Estimates, from a fitted model

For each compound: ML-estimated electrical resistivity [μΩ·cm]; ML-estimated Debye temperature Θ_D [K]; ML-estimated atomic volume [Å³]
NiSn3Yb: 42, 210, 22.5
Ba3Co13Ge2: 90, 250, 16.20
Ba2Cd3Ag9As7: 90, 200, 21.7
K4Si24: 80, 490, 20.0
ZrBeSi: 23, 690, 14.44
AgGe2Sn2 (R-3m): 28, 200, 22.4
Pr2Al9Rh3: 71, 410, 17.07
SrP2Cr2: 51, 340, 18.16
YFe4Sb12: 200, 310, 22.1
Nb4B: 41, 430, 15.55
Zn0.95Fe0.05: 17, 320, 14.75
B2CCeTi2: 62, 530, 13.03
AuEuNb (P6_3/mmc): 79, 190, 22.8
GaFeGe (I4_1md): 120, 370, 14.47
Sn0.75Ti0.25: 46, 260, 22.1
Ni9Si4Tb: 75, 420, 12.34